Calculated results with some random noise added

beta-Ga2O3, vacancy on the gallium site paired with an extra, interstitial hydrogen atom
functional: approximate HSE06
remark: v_Ga–H_i(+2) can rearrange into a lower defect; the host may rearrange around v_Ga–H_i(+2); the host may rearrange around v_Ga–H_i(+1); v_Ga–H_i can rearrange into a lower defect
transition level below conduction band (+2/+1): 3.58 eV